Ba$_{2}$SnGe$_{2}$S$_{5}$ (I4) by ML-r²SCAN+rVV10 and r²SCAN -> maximum e$_{33}$ over all directions 0.49 C/m²
ordered TbAl$_{0.6}$Ga$_{0.4}$S$_{3}$ (P2$_{1}$) by ML-DFT (r2SCAN) -> maximum e$_{33}$ over all directions 0.61 C/m²
Ho$_{3}$AgSiS$_{7}$ (P6$_{3}$) by ML-r²SCAN and HSE06 -> maximum e$_{33}$ over all directions 1.29 C/m²
ZnFeSn$_{2}$O$_{6}$ (R3) by ML-r²SCAN+U and HSE06 -> maximum e$_{33}$ over all directions 0.70 C/m²